Estimates for ideal, clean interfaces

According to estimated r²SCAN+rVV10, BiSe₂(101̄) on a Ba₂ZnN₂(101) substrate has a W_sep of 1.32 J/m².
At the estimated r²SCAN+rVV10 level, TmIn₃(100) on a Cr₂AlC(0001) substrate shows a W_sep of 3.47 J/m².
At the estimated r²SCAN+rVV10 level, Im-3m Cr(111) on Pmn21 Cu2ZnSiS4(010) (remark: this method failed a lab check: work of separation) shows a W_sep of 1.9 J/m².
According to estimated r²SCAN+rVV10, I41/amd Sn(110) on R-3m PtCoO2(01-12) has a W_sep of 1.66 J/m².
According to estimated r²SCAN+rVV10, I4/mmm NbGa3(001) on Pm-3m TiRe(111) has a W_sep of 4.32 J/m².
At the estimated r²SCAN+rVV10 level, FePt(001) on a Ti₃AlC(100) substrate shows a W_sep of 4.41 J/m².
According to estimated r²SCAN+rVV10, Pbcn V2C(111) on Fm-3m Th(111) has a W_sep of 3.19 J/m².
At the estimated r²SCAN+rVV10 level, Na(110) on RuB₂(110) (remark: this method has passed no lab check, and failed one on pairs that react) shows a W_sep of 1.79 J/m².
At the estimated r²SCAN+rVV10 level, Nb₅Si₃(100) on a Ta₂Se(001) substrate shows a W_sep of 1.55 J/m².
According to estimated r²SCAN+rVV10, Mo(110) on 4H-type SiC(101̄0) (remark: this method failed its lab check) has a W_sep of 3.85 J/m².
According to estimated r²SCAN+rVV10, Fm-3m Ac(111) on Pmn21 Cu2CdSiS4(110) (remark: this method failed a lab check: work of separation) has a W_sep of 1.38 J/m².
According to estimated r²SCAN+rVV10, Pm-3m MgPd(100) on Pm-3m Mg3NF3(100) (remark: this method failed a lab check: work of separation) has a W_sep of 1.25 J/m².
According to estimated r²SCAN+rVV10, TiRe(111) on a CoPt(001) substrate has a W_sep of 4.9 J/m².
According to estimated r²SCAN+rVV10, AlSb(111)B on a Mg₄Ta₂O₉(0001) substrate has a W_sep of 1.45 J/m².
At the estimated r²SCAN+rVV10 level, Cu(110) on a Cu₆Sn₅(100) substrate shows a W_sep of 2.55 J/m².
According to estimated r²SCAN+rVV10, Sb(0001) on a K₃AuO(110) substrate (remark: this method failed a lab check: work of separation) has a W_sep of 0.29 J/m².